Source of all values: a machine-learned model estimating the named method's output, not calculations or measurements. Some random noise has been added.

In this work, the relaxed work of adhesion for Cr(110) on WB(112) (α-MoB structure) with Cr at a dose of 7.8e14 cm^-2 trapped beneath the film (remark: not checked against measurements) at the estimated r2SCAN level is 3.82 J/m2.
If estimated r2SCAN is used for the Os(0001)/TiSi2(010) (C54 structure) junction incorporating N impurities at 2.5e14 cm⁻² (remark: not checked against measurements), the resulting relaxed film-substrate work of separation is 3.4 J/m².
Estimated relaxed separation energy per unit area for the NiAl(110)-on-V2C(111) (ζ-Fe2N structure) interface carrying H at 3.0 atoms per nm² (remark: this method has passed no lab check, and failed one on pairs that react) (estimated r2SCAN+rVV10): 2.58 J/m².
In the estimated r2SCAN description of delafossite-type PtCoO2(01-12) covered first with B at 0.58 monolayer coverage and then with Rh(001) (remark: not checked against measurements), the interfacial work of separation is 2.26 J/m2.
For the relaxed separation work for a film of Ba(110) on N-ended antiperovskite-type Ti3AlN(001) with B at an areal density of 12.6 nm^-2 at the interface (remark: not checked against measurements), the estimated r2SCAN value is 2.41 J/m2.
As for the TiN(001)/YTaO4(010) (M′-fergusonite structure) interface after the addition of 3.7e14 atoms/cm² of Cr (remark: not checked against measurements), the separation energy per unit area (after relaxation, impurity kept on the side that minimizes the energy) with estimated r2SCAN comes out at 1.1 J/m².
With the estimated r2SCAN functional, the relaxed separation work (lower of the values for leaving the impurity on the film or on the substrate) for In(101) on rock salt-type ZrC(110) with S at a coverage of 1/4 ML between them (remark: not checked against measurements) works out to 1.6 J/m².
The estimated r2SCAN+rVV10 interfacial work of separation (both surfaces relaxed, impurity retained by the one that binds it more strongly) for Ca(111)/Al-ended 211 MAX-type Ti2AlC(0001) with 6.2 atoms/nm² of Mg between film and substrate (remark: this method has passed no lab check, and failed one on pairs that react) is 1.0 J/m².
The estimated r2SCAN functional places the relaxed work of separation (impurity left on the energetically preferred surface) for Al-ended AlB2(0001) (aluminium diboride structure) coated with CoAl(110), with a sheet density of 4.7e14 H atoms per cm² at the boundary (remark: not checked against measurements) at 2.4 J/m².
We report the estimated r2SCAN+rVV10 film-substrate work of separation (including relaxation, with the impurity remaining on the surface where it is more stable) for Os(0001) bonded to delafossite-type PdCoO2(01-12) with 2.9 Mg atoms per square nanometre in between (remark: this method has passed no lab check, and failed one on pairs that react) as 1.5 J/m2.
